A fitted model's guesses for possibly hypothetical materials (not calculations):

With ML-r2SCAN+rVV10, we obtain for an orthorhombic LaRh (010)/titanium dioxide (100) (P42/mnm) stack (remark: this method failed a lab check) a work of separation of 1.44 J/m². With ML-r2SCAN+rVV10, we obtain for a hexagonal holmium (0001)/cubic zinc telluride (110) stack (remark: this method failed a lab check) a work of separation of 1.83 J/m². Calculations on Pnma YScO3(100) on Fd-3m LuRh2(111) with ML-r2SCAN+rVV10 (remark: this method failed a lab check) yield a work of separation of 2.56 J/m². Calculations on I41md NbP(001) on F-43m BAs(110) with ML-r2SCAN+rVV10 (remark: this method failed a lab check) yield a work of separation of 3.21 J/m². With ML-r2SCAN+rVV10, we obtain for F-43m InAs(110) on P-3m1 MgBr2(0001), fit 2 (remark: this method failed a lab check) a work of separation of 0.17 J/m². With ML-r2SCAN+rVV10, we obtain for a CrB-type nickel monoboride (010)/orthorhombic nickel monosilicide (001) stack (remark: this method failed a lab check) a work of separation of 2.93 J/m². Calculations on a hexagonal gallium nitride (10-10)/monoclinic hafnium trisulfide (001) stack with ML-r2SCAN+rVV10 (remark: this method failed a lab check) yield a work of separation of 0.38 J/m². Calculations on a hexagonal yttrium disilicide (11-20)/tetragonal Mo3B2 (100) stack with ML-r2SCAN+rVV10 (remark: this method failed a lab check) yield a work of separation of 3.80 J/m².